Machine-learning estimates, not calculations

- 4H-SiC in P63mc, Pt at a Si site beside Ba replacing a C atom: ML-HSE06 charge-neutral pair binding energy 2.32 eV